Surrogate-model predictions

orthorhombic ZrSi(001) on trigonal MgCl2(0001)
functional: estimated r2SCAN+rVV10
remark: this method failed a lab check: work of separation
work of separation: 0.3 J/m²

cubic ScB12(100) on fcc Pd(111)
functional: estimated r2SCAN+rVV10
work of separation: 4.1 J/m²

monoclinic CuAl(001) on cubic LaCd(100)
functional: estimated r2SCAN+rVV10
work of separation: 2.8 J/m²

orthorhombic CrB(111) on cubic BaSnO3(100)
functional: estimated r2SCAN+rVV10
remark: this method failed a lab check: work of separation
work of separation: 1.7 J/m²

tetragonal WSi2(110) on fcc Au(111)
functional: estimated r2SCAN+rVV10
work of separation: 2.5 J/m²

trigonal La2O3(0001) on cubic BeS(111)B
functional: estimated r2SCAN+rVV10
work of separation: 1.5 J/m²

P63/mmc CuAlO2(10-10) on Pbam PbZrO3(001)
functional: estimated r2SCAN+rVV10
work of separation: 1.1 J/m²

hexagonal Zr(0001) on cubic AlP(100)
functional: estimated r2SCAN+rVV10
remark: this method failed a lab check: work of separation
work of separation: 3 J/m²

tetragonal WO3(001) on orthorhombic CaTiO3(001)
functional: estimated r2SCAN+rVV10
work of separation: 0.9 J/m²

Pt(111)/BaSO4(100) stack
functional: estimated r2SCAN+rVV10
remark: this method failed a lab check: a work of adhesion's change between two substrates
work of separation: 0.5 J/m²

bcc Nb(110) on cubic Ta3Al2C(110)
functional: estimated r2SCAN+rVV10
work of separation: 4 J/m²

cubic TiRu(110) on rhombohedral RbLaS2(10-11)
functional: estimated r2SCAN+rVV10
remark: this method failed a lab check: work of separation
work of separation: 1.4 J/m²

hexagonal MnTe(10-10) on monoclinic YTaO4(010)
functional: estimated r2SCAN+rVV10
work of separation: 0.3 J/m²

Im-3m Fe(100) on Cmcm NbB(010)
functional: estimated r2SCAN+rVV10
work of separation: 4.2 J/m²

trigonal MgAl2C2(0001) on cubic SrS(100)
functional: estimated r2SCAN+rVV10
work of separation: 0.6 J/m²

RuAl(110) on Si3N4(10−10) (α-silicon nitride structure)
functional: estimated r2SCAN+rVV10
remark: this method failed its lab check
work of separation: 2.7 J/m²